Mg3Cu2O4F2 [I4/mmm]; ML-HSE; optical polarizability 12 Å³ per formula unit
Ca8LaCePd4 [I4/m]; ML-r²SCAN; width of the energy range where the principal components of Re ε differ in sign 0.00 eV